C<sub>20</sub>H<sub>26</sub>FPO<sub>2</sub> (space group P1, triclinic)
functional: ML-r2SCAN meta-GGA
r2SCAN-calculated gap in the absence of spin-orbit effects: 4.11 eV

Ag<sub>4</sub>BrClF<sub>2</sub> (space group Pmmn, orthorhombic)
functional: ML-r2SCAN meta-GGA
r2SCAN-calculated gap in the absence of spin-orbit effects: 0.82 eV